# Learned estimates of DFT results for possibly hypothetical materials (not simulated directly)

compound	space group	functional	remark	result
WB$_{2}$/ZnTe (001) Schottky junction	-	ML-r2SCAN with HSE06 band edges	this method failed a lab check	barrier height Φ$_{Bn}$ 1.18 eV
Mn1 O5 Zr2	No. 63	ML-PBEsol+U	-	static ε$_{r}$ 15.6